Surrogate-model predictions

Crystal; Method; Remark; Work of separation [J/m²]
I4/mmm In(001)/Cmcm HfSi2(010) stack; surrogate r2SCAN+rVV10; -; 2.1
Pt3Sn(111) on SrO(001) (rock salt structure); surrogate r2SCAN+rVV10; this method failed a lab check: a work of adhesion's change between two substrates; 1.05
P6/mmm HfB2(10-11)/Cmcm YGe3(001) stack; surrogate r2SCAN+rVV10; -; 2.41
P63/mmc Os(10-10)/Pnma NiGe(101) stack; surrogate r2SCAN+rVV10; -; 4.15